Estimated by a model fitted to DFT

At the ML-r²SCAN+rVV10 level, the cubic TmMg (100)/cubic ScAl3 (100) interface shows a work of separation of 2.52 J/m^2. According to ML-r²SCAN+rVV10, the cubic Ti3InN (111)/rhombohedral MgAl2Se4 (0001) interface (remark: this method failed a lab check: work of separation) has a work of separation of 0.9 J/m^2. According to ML-r²SCAN+rVV10, the trigonal Ni2In3 (01-11)/cubic CdTe (100) interface (remark: this method failed a lab check: work of separation) has a work of separation of 0.93 J/m^2. According to ML-r²SCAN+rVV10, the cubic NdSb (100)/hexagonal LaBr3 (11-20) interface (remark: this method failed a lab check: work of separation) has a work of separation of 0.39 J/m^2.